In<sub>2</sub>GaAlAs<sub>4</sub> (space group Pc), arsenic vacancy (V<sub>As</sub>); ML-r2SCAN with HSE06 band edges (remark: further charges may be stable); E<sub>CBM</sub> - E(0/−1): 0.27 eV
Rh4Pd3 (space group I4/mmm); ML-r2SCAN meta-GGA; imaginary permittivity ε″ at 633 nm: 26.2
Ni4B3 on Si(111), with segregated Pt; ML-r2SCAN with HSE06 band edges (remark: this method failed a lab check); φ<sub>Bp</sub>: 0.48 eV
Ra<sub>2</sub>ScWO<sub>6</sub> (space group R-3m); ML-r2SCAN+U; m<sub>e</sub>* (∥ ab): 1.33 m_0
BaWO<sub>4</sub> (001) on ε-GaSe (0001), fit 2; ML-r2SCAN+rVV10; interfacial dipole shift: 0.02 eV
Sr<sub>6</sub>Se<sub>5</sub>O (10-1) surface (space group C2/m), from the bulk band edges; ML-r2SCAN+rVV10; EA: 1.88 eV
BaRhAuGa<sub>2</sub> (space group C2/c); ML-r2SCAN meta-GGA; 13 component of the elastic stiffness tensor in Voigt notation: 49 GPa
K<sub>2</sub>W<sub>3</sub>Br<sub>9</sub> (space group C2/m); ML-r2SCAN+rVV10; electron DOS effective mass: 7.4 m_0